Estimates for ideal, clean interfaces

Formula & Functional & Remark & Result \\
\hline
P4/nmm LaOBr(001) on P4/nmm ThOS(001) & estimated r2SCAN+rVV10 & - & work per unit area to separate the interface into two free surfaces 0.66 J m⁻² \\
Ag(001) on YF3(111) (β-YF3 structure) & estimated r2SCAN+rVV10 & this method failed a lab check: a work of adhesion's change between two substrates & reversible work per unit area to separate the interface into two free surfaces 0.48 J m⁻² \\
cubic Ir(110) with a CsCl-type TiTc(110) overlayer & estimated r2SCAN+rVV10 & - & work per unit area to separate the interface into two free surfaces 5.73 J m⁻² \\
Fm-3m La(100) on Fm-3m NaF(100) & estimated r2SCAN+rVV10 & this method failed a lab check: work of separation & work per unit area to separate the interface into two free surfaces 0.47 J m⁻² \\
Fm-3m ThN(111) on Pm-3m Cu3Au(100) & estimated r2SCAN+rVV10 & - & work per unit area to separate the interface into two free surfaces 3.22 J m⁻² \\
TiN(001)/TiSi-terminated Ti5Si3(10−11) interface & estimated r2SCAN+rVV10 & this method has passed no lab check, and failed one on pairs that react & reversible work per unit area to separate the interface into two free surfaces 1.85 J m⁻² \\
La(111)/TaC(001) interface & estimated r2SCAN+rVV10 & this method has passed no lab check, and failed one on pairs that react & reversible work per unit area to separate the interface into two free surfaces 2.52 J m⁻² \\
trigonal Li2CeP2(0001) with a cubic Sc3InN(111) overlayer & estimated r2SCAN+rVV10 & this method failed a lab check: work of separation & work per unit area to separate the interface into two free surfaces 1.38 J m⁻² \\
hexagonal NbB2(10-11) with a monoclinic NbSb2(20-1) overlayer & estimated r2SCAN+rVV10 & - & work per unit area to separate the interface into two free surfaces 1.68 J m⁻² \\
Al(001)/Ti-terminated Ti2SC(0001) interface & estimated r2SCAN+rVV10 & this method has passed no lab check, and failed one on pairs that react & reversible work per unit area to separate the interface into two free surfaces 3.91 J m⁻² \\
Ir(111)/Sc-terminated ScB2(0001) interface & estimated r2SCAN+rVV10 & this method has passed no lab check, and failed one on pairs that react & reversible work per unit area to separate the interface into two free surfaces 5.14 J m⁻² \\
cubic InSb(110) with a rutile-type RuO2(110) overlayer & estimated r2SCAN+rVV10 & this method failed a lab check: work of separation & work per unit area to separate the interface into two free surfaces 1.26 J m⁻² \\
tetragonal AuI(001) with a face-centered cubic Pt(100) overlayer & estimated r2SCAN+rVV10 & this method failed a lab check: work of separation & work per unit area to separate the interface into two free surfaces 0.89 J m⁻² \\
cubic CsH(100) with a cubic KCl(100) overlayer & estimated r2SCAN+rVV10 & - & work per unit area to separate the interface into two free surfaces 0.33 J m⁻² \\
monoclinic TiS3(001) with a cubic Na2Se(110) overlayer & estimated r2SCAN+rVV10 & - & work per unit area to separate the interface into two free surfaces 0.32 J m⁻² \\
hexagonal MoSe2(0001) with a hexagonal PtSb(10-10) overlayer & estimated r2SCAN+rVV10 & this method failed a lab check: work of separation & work per unit area to separate the interface into two free surfaces 0.34 J m⁻² \\